Estimates for ideal, clean interfaces

crystal; method; remark; work of separation [J/m²]
Sc2S3(001) [Fddd] on top of ZnTe(110) [F-43m]; ML-estimated r2SCAN+rVV10; -; 0.33
C2/m NbAs2(20-1) on F-43m AlAs(110); ML-estimated r2SCAN+rVV10; this method failed a lab check: work of separation; 1.08
Hf5Si3(10-10) [P6_3/mcm] on top of TbZn(100) [Pm-3m]; ML-estimated r2SCAN+rVV10; -; 3.13
C2/m NbSb2(10-1) on C2/m TaTe2(20-1); ML-estimated r2SCAN+rVV10; -; 0.47
YSi2(001) [I4_1/amd] on top of TlCl(100) [Pm-3m]; ML-estimated r2SCAN+rVV10; this method failed a lab check: work of separation; 0.42
GaS(0001) [P6_3/mmc] on top of FeAs2(001) [Pnnm]; ML-estimated r2SCAN+rVV10; -; 0.67
CrB(111) [Cmcm] on top of ZrAl3(001) [I4/mmm]; ML-estimated r2SCAN+rVV10; -; 3.64
Im-3m Fe(100) on Pm-3m Sr3BiN(100); ML-estimated r2SCAN+rVV10; this method failed a lab check: work of separation; 1